Surrogate-model predictions

When Hf on Be's site next to Hf on Be's site in wurtzite BeO is calculated with ML-estimated HSE06 (remark: shallow levels aren't counted), the transition level above valence band (+4/+2) is 4.92 eV.
We ran ML-HSE06 on a nearest-neighbor pair of a Ge atom occupying an In site and C on the In site in zinc-blende InP (remark: shallow levels aren't counted) and found that its +2/0 ionization level above the VBM is 1.03 eV.
When the C_O-Mg_La complex in hexagonal La2O3 is calculated with ML-predicted HSE06, the complex binding energy, C_O(+2) + Mg_La(-1) → C_O–Mg_La(+1) is 1.41 eV.
We ran surrogate HSE06 on an extra, interstitial C atom beside an O atom occupying a C site in C in Fd-3m (remark: shallow levels aren't counted) and found that its ε(0/-1) referenced to the valence band edge is 3.72 eV.
When substitutional Sr on the Zr site immediately neighbouring Zn at a site normally held by Zr in monoclinic ZrO2 is calculated with ML-estimated HSE06, the fixed-charge binding energy for Sr_Zr(0) + Zn_Zr(-2) → Sr_Zr–Zn_Zr(-2) is 1.49 eV.
We ran surrogate HSE06 on a Ba atom occupying a B site paired with Ga substituting for B in hexagonal BN and found that its binding energy (positive if they attract) (Ba_B(+1) + Ga_B(0) + h⁺ → Ba_B–Ga_B(+2)) is 0.96 eV.
We ran ML-predicted r2SCAN on Ru interstitial carrying total charge +3 in AlN in P63mc (wurtzite) and found that its rate-limiting migration barrier is 2.55 eV.
When a complex of Ba at a Si site and substitutional P on the O sublattice in alpha-quartz SiO2 in P3221 is calculated with estimated HSE06, the binding energy of the pair in charge state +1 is 5.73 eV.
When Pt_int carrying total charge +4 in InGaZnO4 (ordered crystalline) is calculated with ML-r2SCAN, the long-range migration barrier is 1.85 eV.
When migration of interstitial Ta in Ge in Fd-3m (diamond-cubic, charge +2) is calculated with ML-predicted r2SCAN, the energy barrier for diffusion (excluding formation) is 1.66 eV.
When the nearest-neighbour pair of the Mo_W substitutional defect and B occupying one W site in bulk 2H-WSe2 is calculated with ML-estimated HSE06 (remark: shallow levels aren't counted), the E(-2/-3) − E_VBM is 1.2 eV.
We ran estimated HSE06 on a Be_i interstitial paired with a manganese atom at an interstitial site in diamond cubic Si in Fd-3m and found that its binding energy (positive if they attract) (between neutral defects) is 0.99 eV.
When Si migration by the vacancy mechanism in TaC in Fm-3m (rock-salt, on C's site, paired with a vacancy of C) is calculated with ML-r2SCAN, the migration energy is 4.24 eV.
We ran ML-HSE06 on a single N interstitial next to interstitial Cu in baddeleyite-type HfO2 and found that its binding energy for Cu_i(-1) + N_i(-3) → Cu_i–N_i(-4) is 0.13 eV.
When N in place of one C atom paired with Pd at a Si site in 4H-SiC is calculated with ML-HSE06 (remark: shallow levels aren't counted), the position of the +1/0 level above the VBM is 0.49 eV.
We ran surrogate HSE06 on Sr substituting for Zn immediately neighbouring one F atom in an interstitial position in zinc-blende ZnSe (remark: shallow levels aren't counted) and found that its transition level above valence band (+1/0) is 0.1 eV.
We ran surrogate HSE06 on Al in place of one Ga atom next to Ta replacing a Ga atom in wurtzite GaN and found that its binding energy with pair and constituents neutral is 0.03 eV.
We ran ML-estimated HSE06 on C on Si's site next to N on Si's site in zinc-blende SiGe in F-43m (an ordered alloy) (remark: shallow levels aren't counted) and found that its transition level below conduction band (+1/0) is 0.83 eV.
We ran ML-predicted HSE06 on Fe at an Al site paired with a N atom at an interstitial site in alpha-Al2O3 in R-3c (remark: shallow levels aren't counted) and found that its transition level above valence band (-2/-3) is 8.01 eV.
We ran surrogate HSE06 on the Re_Zr-Si_Hf complex in HfZrO4 in Pc (an ordered alloy) (remark: shallow levels aren't counted) and found that its -1/-2 thermodynamic level below the CBM is 0.77 eV.
When a complex of one Cd atom in place of a host Ga atom and La at a site normally held by Ga at nearest-neighbour separation in CuAu-I ordered InGaAs2 in P-4m2 (an ordered alloy) is calculated with ML-predicted HSE06 (remark: shallow levels aren't counted), the 0/-1 level below the conduction band minimum is 0.53 eV.
We ran surrogate HSE06 on Na substituting for Ga and a vacancy on the Sb sublattice on neighbouring sites in zinc-blende GaSb and found that its association energy for Na_Ga(-2) + v_Sb(+1) → Na_Ga–v_Sb(-1) is 1.37 eV.
When vanadium diffusing interstitially in CaF2 in Fm-3m, cubic (fluorite-type, q = +2) is calculated with ML-estimated r²SCAN, the migration barrier is 2.12 eV.
We ran estimated r2SCAN on Se_F + V_F complex, q = 0 in YF3 in Pnma (orthorhombic) and found that its activation energy for migration is 1.47 eV.
When the Nb_Ge-P_Ge complex in α-quartz GeO2 is calculated with ML-estimated HSE06, the charge-conserving binding energy for Nb_Ge(+1) + P_Ge(+1) → Nb_Ge–P_Ge(+2) is -0.39 eV.
When the Te_O-H_i pair in rock-salt MgO is calculated with ML-HSE06, the fixed-charge binding energy for Te_O(0) + H_i(-1) → Te_O–H_i(-1) is 0.42 eV.
When F on O moving with a neighbouring V_O in the +1 charge state in Sc2O3 (bixbyite) is calculated with ML-HSE06, the rate-limiting migration barrier is 2.36 eV.
We ran ML-predicted r2SCAN on interstitially diffusing Mo [+3] in β-Ga2O3 and found that its activation energy for migration is 1.39 eV.
When a nearest-neighbor pair of Na in place of one Hf atom and La in place of one Si atom in HfSiO4 in I41/amd is calculated with ML-HSE06, the binding energy (positive if they attract) (between neutral defects) is 2.36 eV.
When Hf on Ti's site next to interstitial C in anatase TiO2 is calculated with ML-HSE06 (remark: shallow levels aren't counted), the transition level below conduction band (0/-1) is 0.11 eV.
When the first-neighbour pair formed by the Li-on-Zn substitution and substitutional Ti on the Zn site in zinc-blende ZnTe is calculated with surrogate HSE06, the neutral binding energy is 1.17 eV.
We ran surrogate HSE06 on the first-neighbour pair formed by Ga occupying one Y site and Fe at an interstitial site in cubic Y2O3 in Ia-3 and found that its energy released by the reaction Ga_Y(0) + Fe_i(+3) → Ga_Y–Fe_i(+3) is 0.95 eV.